gold indium hafnium fluoride (AuInHfF<sub>6</sub>) (space group Cmme) by ML-r²SCAN => ε(0) 11.2
SrAsF7 (space group P-1) by ML-r²SCAN => ε(0) 7.0